Values estimated by a neural network for real and hypothetical materials (not first-principles results)

Cr-Zr-Ir compound CrZr2Ir (I-4m2, No. 119); ML-r²SCAN; size of the spin polarisation at Fermi level: 2.4 %